Estimated by a model fitted to DFT

- I41md NbAs(103) on R-3m RbSmSe2(10-14): ML-estimated r2SCAN+rVV10 (remark: this method failed a lab check: work of separation) interfacial work of separation 0.57 J/m^2
- V8N(100) [P4_2/mnm] grown on ZrH2(101) [I4/mmm]: ML-estimated r2SCAN+rVV10 interfacial work of separation 3.58 J/m^2
- YN(100) [Fm-3m] grown on AgGaTe2(110) [I-42d]: ML-estimated r2SCAN+rVV10 interfacial work of separation 0.63 J/m^2
- ZnS(10-10) [P6_3mc] grown on Cs2SnCl6(111) [Fm-3m]: ML-estimated r2SCAN+rVV10 interfacial work of separation 0.28 J/m^2